Machine-learning estimates (not first-principles results).

amorphous 92.5SiO₂·7.5La₂O₃ by ML-hybrid DFT (HSE06) (remark: a learned potential made the glass) => predicted gap with tail states 5.92 eV